These calculated values have been blurred a little, so none is exact.

Evaluating the dopant energy on the Si lattice site in the third Si atomic layer from the interface, relative to the primary interface site for Pb incorporated on Ge or Si sites at the boundary between the Si0.5Ge0.5 layer and the underlying Si(110) (1.19×10¹⁴ per cm²) (remark: the alloy is an ordered stand-in) with approximate DFT-HSE06 gives about 0.02 eV.
Evaluating the work per unit area to separate the interface without relaxation for largely disordered Pd3Lu on amorphous Al2O3 with 7 O/nm² between them (remark: a learned potential made the glass) with approximate DFT-r2SCAN gives about 3.52 J/m².
What does approximate HSE06 with spin–orbit coupling give for the energy change on segregation from the bulk of substitutional Ga on Si site 1 (1 Ti and 4 Si neighbors) in layer 1 of the a-Ti0.50Si0.50/Si interface (sample 23)? -1.28 eV.
[approximate DFT-r2SCAN] The trap level Et − Ev (-/2-) for the Si_As–Ga_As complex in zinc blende GaAs (F-43m, #216) is about 0.64 eV.
The table lists the approximate DFT-r2SCAN Em (3D) for Ge migration by the vacancy mechanism in SnO2 (P42/mnm, rutile, on Sn's site, paired with a vacancy of Sn, charge -4) (remark: r2SCAN's barrier changed by -0.31 eV from the smaller supercell to the larger, so it may not be converged in the cell's size) as 2.64 eV.
In the case of an AcH2(110) contact to Zn2SnO4(010) [spinel (110)] (remark: this method failed a lab check: a barrier's change between two metals on one substrate), the Schottky barrier Φp from approximate r2SCAN+rVV10 with HSE06 band edges is 2.3 eV.
Approximate DFT-HSE06 | substitutional In on the Si site at the GaP/Si(001) interface (1.69×10¹⁴ per cm²) | energy with respect to the main interfacial site when replacing Si in the silicon interior | about 0.89 eV
Note on Se substituting for Ge or Si at the Si/Si0.75Ge0.25(001) interface (1.66×10¹⁴ per cm²) (remark: the alloy is an ordered stand-in): ΔE (substituting for Ge in Si0.75Ge0.25 atomic layer 2, relative to the main interface site) with approximate DFT-HSE06 is about 0.03 eV.
Going by approximate PBE0, the E_bind (energy cost of separating the pair) for Al_Ga× + Zn_Ga× → (Al_Ga–Zn_Ga)× for the Zn_Ga–Al_Ga complex in β-Ga2O3 should be 0.1 eV.
The approximate DFT-r2SCAN result for the Em (3D) of chlorine interstitial migration in rhombohedral LaAlO3 (R-3c, #167, rhombohedral, charge state +1) is about 2.2 eV.
[approximate DFT-r2SCAN] The Gibbs free energy of grain boundary segregation for Bi in Co at 850 K is -1.3 eV.
For reference, the approximate DFT-HSE06 energy of the highest saddle point for an impurity jump for vacancy-mediated chlorine diffusion on the oxygen sublattice in monoclinic Al2O3 (C2/m, #12, θ-phase, charge state +1) (remark: At the highest saddle the closed shell isn't the lowest electronic state) is about 4.05 eV.
The E_bind (energy cost of separating the pair) for neutral defects obtained with approximate DFT-HSE06 for Be on Al's site next to Si on Al's site in wurtzite AlN (P63mc) is 5.4 eV.
The predicted energy change on moving the impurity from bulk germanium to the interface for Tl in place of Ge at the interface of GaAs on Ge(110) (1.46×10¹⁴ per cm²), using approximate DFT-r2SCAN, is -0.11 eV.
Checked the approximate DFT-r2SCAN impurity segregation energy (interface minus bulk InP) for oxygen sitting on arsenic or phosphorus sites where the In0.5Ga0.5As layer meets the underlying InP(001) (1.43×10¹⁴ per cm²) and got about -0.06 eV.
Here the trap depth Ec − Et (-/2-) for the Zn_Al–Ca_Al complex in sapphire (Al2O3) is given by approximate DFT-HSE06 as 5.9 eV.
